Output of a DFT surrogate

At the ML-r2SCAN+U level, strontium molybdate (space group I4_1/a, #88) shows an electronic permittivity of 3.5.

According to ML-r2SCAN, lanthanum indate (space group R-3c, #167) has an electronic permittivity of 4.5.

According to ML-HSE06, Al6 As3 Nd1 O22 Ti2 (space group C2/c, #15) has an electronic permittivity of 3.7.

According to ML-HSE06, Ba3Sr4O7 (space group R-3m) has an electronic permittivity of 3.5.

At the ML-HSE06 level, Ba2 Nb1 O6 Rh1 (space group P6_3/mmc, #194) shows an electronic permittivity of 5.3.

At the ML-HSE06 level, Pr3RuO6 (space group R-3) shows an electronic permittivity of 4.4.

At the ML-HSE06 level, Al6 Mg4 O16 W1 (space group I-4, #82) shows an electronic permittivity of 2.8.

According to ML-HSE06, Ba2Sc2O5 (space group Pbam) has an electronic permittivity of 3.8.

At the ML-HSE06 level, iridium(III) selenide (space group R-3c, #167) shows an electronic permittivity of 16.

According to ML-HSE06, Al5 Ga6 Mg1 Nb3 O24 (space group Cm, #8) has an electronic permittivity of 3.9.

At the ML-r2SCAN and r2SCAN+rVV10 level, Bi4 Cd1 S7 (space group Cm, #8) shows an electronic permittivity of 11.

At the ML-HSE06 level, Ag1 La3 S7 Si1 (space group P6_3, #173) shows an electronic permittivity of 6.2.